Rough figures, taken from calculations and perturbed at random.

Our approximate DFT (r2SCAN) estimate of the segregation energy (from the interior of Si) for Tl in place of Ge or Si at the interface of Ge on Si(111) (1.95×10¹⁴ per cm²) is -0.26 eV.
What does approximate DFT (r2SCAN) give for the activation energy of diffusion of Ag migration by the vacancy mechanism in Mo (Im-3m, bcc, on Mo's site, paired with a vacancy of Mo)? 3.4 eV.
The activation energy of diffusion for the Mn–vacancy pair moving on the Ni sublattice in fcc Ni (Fm-3m), according to approximate DFT (r2SCAN), is 2.46 eV.
In the case of the interface of InAlSb (In fraction 0.0625) with InAlSb (In fraction 0.3125), (110) orientation, at the in-plane lattice constant of In0.3125Al0.6875Sb, the electron barrier from the first layer into the second from approximate HSE06 + SOC is about 0.0 eV.
Our approximate hybrid DFT (HSE06) estimate of the transition level above valence band (0/-2) for the Ge_{Zr}-Si_{Zr} associate in monoclinic ZrO2 (P21/c) is 4.1 eV.
Approximate DFT (r2SCAN) lowest energy found relative to the nearest pair (charge -1, 4.4 Å apart) for the Sc_{Si}-Si_{C} associate in 4H-SiC: about -0.15 eV.
For Mn migration by the interstitial mechanism in SnO (P4/nmm, tetragonal, charge +2, unpaired electrons: 5), approximate DFT (r2SCAN) gives the migration barrier (within the (0 0 1) plane) as 0.58 eV.
Based on approximate hybrid DFT (HSE06), the binding energy (positive if they attract) (Sn_In(+1) + v_Ga(0) + 2 h⁺ → Sn_In–v_Ga(+3)) for Sn on In's site next to a vacancy of Ga in InGaZnO4 (P2/m, an ordered alloy) (remark: Sn_In–v_Ga(+3) can rearrange into a lower defect; the host may rearrange around Sn_In–v_Ga(+3); the host may rearrange around v_Ga(0); v_Ga can rearrange into a lower defect) is estimated at about 1.00 eV.
When GaSe monolayer on a Cd(10-10) electrode (remark: this method failed a lab check: a barrier's change between two contacts, against spectra) is treated with approximate r2SCAN+rVV10 with HSE06 band edges, the electron barrier is about 0.84 eV.
Approximate DFT (r2SCAN) migration barrier (within the (0 0 1) plane) for the Ti–vacancy pair moving on the Zn sublattice in wurtzite ZnO (P63mc, neutral): 1.60 eV.
